crystal, space group, system, method, remark, result
CaAg2(010), "Cmcm, No. 63", -, ML-r2SCAN, -, work function 3.13 eV
GaAs0.9375P0.0625/GaSb on InAs(001), -, -, ML-HSE06 + spin-orbit coupling, this method failed a lab check, electron barrier from the first layer into the second 0.74 eV
Ag2HgSnS4, "I-42m, No. 121", vacancy on the tin sublattice, ML-r²SCAN with HSE06 band edges, further charges may be stable, transition level above valence band (0/-1) 0.86 eV
La9Zn3In14Pt9, R-3m, -, "ML-r²SCAN, quasi-harmonic to first order", -, mean linear thermal expansion at 300 K by r2SCAN 13.2 10⁻⁶/K
CaPtGa2O5, Pnma, (001) surface, ML-r²SCAN+rVV10, -, ionization energy 5.09 eV
Nd3S2Cl5, "P21/c, No. 14", -, ML-r²SCAN+rVV10, -, hole mass 2.67 m_e
Pd3Ga electrode on a-HfO2, -, -, ML-r2SCAN, a learned potential made the glass; this method failed a lab check, effective work function 4.53 eV
monolayer HfSe2 on Ga(010), -, -, ML-r²SCAN+rVV10, -, unrelaxed work of separation 0.61 J/m²
C15 YPt2(111)/trigonal CaZn2P2(0001) Schottky contact, -, -, ML-r²SCAN+rVV10 with HSE06 band edges, this method failed a lab check, electron barrier 0.81 eV
Pt3Sn(111) on Si2N2O(010) (sinoite structure), -, -, ML-r²SCAN+rVV10, this method failed a lab check, work of separation 2.04 J/m²
1T-PdTe2(0001) on top of cubic SrTiO3(100), -, -, ML-r²SCAN+rVV10, this method failed a lab check, work of separation 0.46 J/m²
K2Ga2Te3, "R32, No. 155", "neutral vacancy on the tellurium sublattice, Te-rich regime", ML-r²SCAN+rVV10, -, formation energy 2.38 eV
cubic CdTe(110) deposited on cubic RbH(100), -, -, ML-r²SCAN+rVV10 with HSE06 band edges, -, valence offset (film less substrate) 0.59 eV
"amorphous germanium-arsenic-selenium (39 at.% Ge, 23 at.% As and 38 at.% Se)", -, -, an ML model of a learned potential, -, density 4.64 g/cm³
Sc2Ge4Ru2Rh, "Cmce, No. 64", -, ML-r2SCAN, -, shear modulus 60 GPa
orthorhombic Fe3C(010)/monoclinic SrBi2O4(100) Schottky contact, -, -, ML-r²SCAN+rVV10 with HSE06 band edges, this method failed a lab check, electron barrier 0.74 eV
Li4CuGa2(21-31), "R-3m, No. 166", -, ML-r2SCAN, -, surface energy 0.76 J/m²
VP on a ZnO(000-1) substrate, -, -, ML-r2SCAN, -, interface energy -0.40 J/m²
Pr2CuPtO6, "P21/c, No. 14", "neutral vacancy on the platinum sublattice, Pt-rich regime", ML-r2SCAN, -, formation energy 3.57 eV
Y(0001) on BaSO4(100) (baryte structure), -, -, ML-r²SCAN+rVV10 with HSE06 band edges, -, electron barrier 2.02 eV
KLaHf2Te2O12, "P-3, No. 147", -, ML-HSE06, -, electronic permittivity 3.20
amorphous Si75C17P8 oxide, -, -, ML-r²SCAN+rVV10, a learned potential made the glass, density 2.27 g/cm³
a-Si26.6B7.8Zr4.7O34.1N26.8, -, -, ML-r²SCAN with HSE06's shift, a learned potential made the glass; this method failed a lab check, predicted Tauc gap 3.97 eV
Mg3WO6, "R-3, No. 148", "aluminum dopant on a magnesium site, Δμ at the growth limit of lowest defect ΔHf", ML-r²SCAN with HSE06 band edges, further charges may be stable, formation energy with Fermi level in mid gap -0.54 eV